SrV3Cr4O12 [Im-3] / ML-HSE06 hybrid DFT / predicted band gap: 0.78 eV
Ge2SiS6 [I4/mcm] / ML-HSE06 hybrid DFT / predicted band gap: 3.04 eV
LuGa$_{3}$ [#139] / ML-HSE06 hybrid DFT / predicted band gap: 0.00 eV
UBiW$_{3}$Se$_{3}$O$_{22}$ [#1] / ML-HSE06 hybrid DFT / predicted band gap: 3.31 eV
Lu$_{2}$Li$_{3}$As$_{3}$(BO$_{3}$)$_{8}$ [#1] / ML-HSE06 hybrid DFT / predicted band gap: 6.13 eV
Y$_{14}$Hf$_{2}$Co$_{7}$NiSn$_{7}$O$_{48}$ [#148] / ML-HSE06 hybrid DFT / predicted band gap: 2.99 eV
YIr$_{2}$GeSi [#129] / ML-HSE06 hybrid DFT / predicted band gap: 0.00 eV
ZnAlAsTe [#12] / ML-HSE06 hybrid DFT / predicted band gap: 2.11 eV